{"compound": "BiSbO2F2", "space_group": "Pnma", "system": "V(F) center", "method": "ML-HSE06", "remark": "further charges may be stable", "(+/0) CTL below the CBM [eV]": 0.99}
{"compound": "Ag2CdSiTe4", "space_group": "I-42m", "system": "P on Si's site", "method": "ML-r2SCAN+rVV10 with HSE06 band edges", "remark": "further charges may be stable", "(+/0) CTL below the CBM [eV]": 0.52}
{"compound": "SrGeAs2", "space_group": "I-42d", "system": "V(As) center", "method": "ML-r2SCAN with HSE06 band edges", "remark": "further charges may be stable", "(+/0) CTL below the CBM [eV]": 0.80}
{"compound": "Ag3NbS4", "space_group": "P-43m", "system": "F(S) center", "method": "ML-r2SCAN+rVV10 with HSE06 band edges", "remark": "further charges may be stable", "(+/0) CTL below the CBM [eV]": 1.14}
{"compound": "Mg3GeO", "space_group": "Pm-3m", "system": "Pm(Ge) center", "method": "ML-HSE06", "remark": "further charges may be stable; 4f levels left out", "(+/0) CTL below the CBM [eV]": 0.23}
{"compound": "Dy2O2S", "space_group": "P-3m1", "system": "O on S's site", "method": "ML-r2SCAN with HSE06 band edges", "remark": "further charges may be stable; 4f levels left out", "(+/0) CTL below the CBM [eV]": 4.11}
{"compound": "Ge2SiSe4", "space_group": "P21/c", "system": "F(Se) center", "method": "ML-HSE06", "remark": "further charges may be stable", "(+/0) CTL below the CBM [eV]": 0.87}
{"compound": "Sc2WO6", "space_group": "P42/mnm", "system": "N(O) center", "method": "ML-r2SCAN with HSE06 band edges", "remark": "further charges may be stable", "(+/0) CTL below the CBM [eV]": 3.19}
{"compound": "Sb2O3", "space_group": "P-1", "system": "V(Sb) center", "method": "ML-HSE06", "remark": "further charges may be stable", "(+/0) CTL below the CBM [eV]": 2.68}
{"compound": "La2K2O2TeS", "space_group": "P4mm", "system": "H(S) center", "method": "ML-r2SCAN with HSE06 band edges", "remark": "further charges may be stable", "(+/0) CTL below the CBM [eV]": 1.06}
{"compound": "ZnPtF6", "space_group": "R-3", "system": "O(F) center", "method": "ML-r2SCAN with HSE06 band edges", "remark": "further charges may be stable", "(+/0) CTL below the CBM [eV]": 3.76}
{"compound": "MgSnN2", "space_group": "I-42d", "system": "H(i) center", "method": "ML-HSE06", "remark": "further charges may be stable", "(+/0) CTL below the CBM [eV]": 0.01}
{"compound": "MgCuP", "space_group": "Pnma", "system": "N on P's site", "method": "ML-r2SCAN with HSE06 band edges", "remark": "further charges may be stable", "(+/0) CTL below the CBM [eV]": 0.61}
{"compound": "SiSeS", "space_group": "P21/c", "system": "P(Si) center", "method": "ML-r2SCAN+rVV10 with HSE06 band edges", "remark": "further charges may be stable", "(+/0) CTL below the CBM [eV]": 1.75}
{"compound": "Mg2SbN3", "space_group": "Cmc21", "system": "Cr(Mg) center", "method": "ML-HSE06", "remark": "further charges may be stable", "(+/0) CTL below the CBM [eV]": 0.43}
{"compound": "ZrRhSb", "space_group": "F-43m", "system": "Se(Sb) center", "method": "ML-HSE06", "remark": "further charges may be stable", "(+/0) CTL below the CBM [eV]": 0.04}
{"compound": "BaZrS3", "space_group": "Pnma", "system": "Tb(Ba) center", "method": "ML-HSE06", "remark": "further charges may be stable; 4f levels left out", "(+/0) CTL below the CBM [eV]": 0.00}
{"compound": "Ba2SrAs4", "space_group": "Fdd2", "system": "Se(As) center", "method": "ML-DD-RSH-CAM", "remark": "further charges may be stable", "(+/0) CTL below the CBM [eV]": 0.69}
{"compound": "BaTeS3", "space_group": "Pnma", "system": "Co on Te's site", "method": "ML-r2SCAN+rVV10 with HSE06 band edges", "remark": "further charges may be stable", "(+/0) CTL below the CBM [eV]": 1.82}
{"compound": "Sc2W3O12", "space_group": "Pbcn", "system": "V on Sc's site", "method": "ML-HSE06", "remark": "further charges may be stable", "(+/0) CTL below the CBM [eV]": 3.30}
{"compound": "GaNd3O6", "space_group": "R-3", "system": "Co on Ga's site", "method": "ML-HSE06", "remark": "further charges may be stable; 4f levels left out", "(+/0) CTL below the CBM [eV]": 4.25}
{"compound": "Be2ZnSe2S", "space_group": "Cmc21", "system": "Ga(Be) center", "method": "ML-HSE06", "remark": "further charges may be stable", "(+/0) CTL below the CBM [eV]": 0.77}
{"compound": "CdZnS2", "space_group": "Pna21", "system": "Y(Zn) center", "method": "ML-HSE06", "remark": "further charges may be stable", "(+/0) CTL below the CBM [eV]": 0.01}
{"compound": "V2O5", "space_group": "Pnma", "system": "Cl(O) center", "method": "ML-HSE06", "remark": "further charges may be stable", "(+/0) CTL below the CBM [eV]": 1.10}
{"compound": "Sc4In2O9", "space_group": "P-3c1", "system": "Zr(Sc) center", "method": "ML-HSE06", "remark": "further charges may be stable", "(+/0) CTL below the CBM [eV]": 0.40}
{"compound": "chalcopyrite AlGaP2", "system": "P(Al) center", "method": "ML-r2SCAN with HSE06 band edges", "remark": "further charges may be stable", "(+/0) CTL below the CBM [eV]": 0.82}
{"compound": "ZnInAlO4", "space_group": "Cmcm", "system": "Cu on In's site", "method": "ML-HSE06", "remark": "further charges may be stable", "(+/0) CTL below the CBM [eV]": 3.27}
{"compound": "SnS2", "space_group": "P21/c", "system": "V(Sn) center", "method": "ML-HSE06", "remark": "further charges may be stable", "(+/0) CTL below the CBM [eV]": 1.91}
{"compound": "ZnF2", "space_group": "P42/mnm", "system": "H(i) center", "method": "ML-HSE06", "remark": "further charges may be stable", "(+/0) CTL below the CBM [eV]": 0.77}
{"compound": "MgP2", "space_group": "P43212", "system": "S(P) center", "method": "ML-HSE06", "remark": "further charges may be stable", "(+/0) CTL below the CBM [eV]": 0.75}
{"compound": "CaCu3O4", "space_group": "P4/mmm", "system": "interstitial O", "method": "ML-HSE06", "remark": "further charges may be stable", "(+/0) CTL below the CBM [eV]": 1.91}